Machine-learning estimates, not calculations

According to ML-predicted HSE06, Te at a site normally held by O with a single Mo atom replacing Hf as its nearest neighbour in monoclinic HfO2 (remark: shallow levels aren't counted) has a thermodynamic 0/-1 level above the valence band of 4.32 eV.
According to ML-HSE06, the first-neighbour pair formed by K substituting for Al and Y substituting for Al in α-Al2O3 (remark: shallow levels aren't counted) has a location of ε(-1/-2) above the valence band edge of 2.04 eV.
According to ML-predicted HSE06, a single In atom replacing Al paired with the Al vacancy at nearest-neighbour distance in wurtzite AlN (remark: shallow levels aren't counted) has a ε(+1/0) above the valence band maximum of 0.94 eV.
At the estimated HSE06 level, As on O's site next to interstitial N in β-Ga2O3 (remark: shallow levels aren't counted) shows a transition level above valence band (+5/+4) of 0.31 eV.
According to surrogate HSE06, the Be_Si-K_i pair in 3C-SiC (remark: shallow levels aren't counted) has a transition level above valence band (0/-1) of 0.68 eV.
According to ML-predicted HSE06, the nearest-neighbour pair of the I_N substitutional defect and the Lu_Ga substitutional defect in wurtzite GaN (remark: shallow levels aren't counted) has a position of the +2/0 level above the VBM of 2.9 eV.
According to ML-HSE06, the Ca_Si-P_Si pair in α-quartz SiO2 (remark: shallow levels aren't counted) has a location of ε(+1/0) above the valence band edge of 1.54 eV.
According to surrogate HSE06, Nb on Zr's site next to interstitial Be in monoclinic ZrO2 (remark: shallow levels aren't counted) has a thermodynamic charge transition level (+1/-1) from the valence band of 4.6 eV.
At the estimated HSE06 level, Al on Hf's site next to Re on Si's site in zircon-type HfSiO4 (remark: shallow levels aren't counted) shows a (+1/0) level measured from the valence band maximum of 3.17 eV.